Estimates, from a fitted model

Columns: ML-estimated isotropic shear modulus [GPa]; ML-estimated Debye θ [K]
CCd₂₂: 20.4 180
Mn₂.₄₃Fe₀.₄₅₁₂Mg₀.₀₁₈₈Ca₀.₁₂Al₁.₉₈Si₃O₁₂: 96 730
CsNi₀.₀₃Fe₁.₉₇As₂: 25.7 250
CeRh₂Mn₀.₀₄W₀.₉₆Fe: 49.1 220
Mg₃Sb₁.₉₈Se₀.₀₂: 15.5 230
Lu₃YO₆: 73 400
MoErSr₂Se₆: 22.8 210
Co₀.₈₅Mn₀.₁₅RuF₆: 21.8 290